Estimated by a model fitted to DFT

| crystal | method | remark | work of separation [J/m²] |
|---|---|---|---|
| Cmcm TiSi2(001) on Cmcm Pd3Te2(010) | ML-predicted r²SCAN+rVV10 | - | 2.43 |
| P4/mmm TiAl(110) on Pnnm CrB4(101) | ML-predicted r²SCAN+rVV10 | - | 4.32 |
| cubic Ge(100)/orthorhombic Sr₂Nb₂O₇(010) | ML-predicted r²SCAN+rVV10 | - | 0.5 |
| cubic In₂O₃(110)/monoclinic HfS₃(001) | ML-predicted r²SCAN+rVV10 | - | 0.48 |
| Pm-3m TbMg(100) on C2/m As2Te3(001) | ML-predicted r²SCAN+rVV10 | this method failed a lab check: work of separation | 2.97 |
| fcc Cu(111)/rhombohedral AgScO₂(0001) | ML-predicted r²SCAN+rVV10 | this method failed a lab check: work of separation | 1.93 |
| P6/mmm SrPd5(10-10) on P4/mmm CuAu(110) | ML-predicted r²SCAN+rVV10 | - | 2.92 |
| P4/mmm TaRu(110) on I-4 BAsO4(100) | ML-predicted r²SCAN+rVV10 | this method failed a lab check: work of separation | 3.28 |
| hexagonal Zr(0001)/MgCu2-type NdPt₂(100) | ML-predicted r²SCAN+rVV10 | - | 3.9 |
| I4/mcm Mo5Si3(110) on Im-3m Mo(100) | ML-predicted r²SCAN+rVV10 | - | 4.88 |
| trigonal Sc₂C(101̄0)/α-CaF₂(111) | ML-predicted r²SCAN+rVV10 | this method failed a lab check: work of separation | 0.96 |
| Fm-3m CaO(100) on I23 Bi12SiO20(100) | ML-predicted r²SCAN+rVV10 | - | 0.85 |
| Pb(001)/orthorhombic perovskite-type YAlO₃(010) stack | ML-predicted r²SCAN+rVV10 | this method failed a lab check: a work of adhesion's change between two substrates | 1.11 |
| tetragonal FeNi(001)/CsCl-type YAg(110) | ML-predicted r²SCAN+rVV10 | - | 2.73 |
| P4/mmm TiAlN2(110) [rock salt (100)] on C2/m GaTe(20-1) | ML-predicted r²SCAN+rVV10 | this method failed a lab check: work of separation | 0.41 |
| P42/nmc Nb4O5(100) on Fm-3m Ni(100) | ML-predicted r²SCAN+rVV10 | - | 3.78 |